# Approximate values from a learned model for materials that may not exist (not simulated directly)

Compound, Symmetry, Theory, Re ε_r at 633 nm wavelength
YHfZn₅Pd₈Rh₅, P4/mmm, ML-DFT (r2SCAN), -0.8